{"formula": "Ge3TeS2", "sg": "P3m1", "case": "Ge vacancy", "xc": "ML-r²SCAN+rVV10 with HSE06 band edges", "remark": "further charges may be stable", "(0/-) thermodynamic transition level above the valence band edge [eV]": 0.00}
{"formula": "GdAg2", "sg": "P6/mmm", "case": "(10-10)-oriented surface", "xc": "ML-r2SCAN meta-GGA", "work function Φ [eV]": 4.20}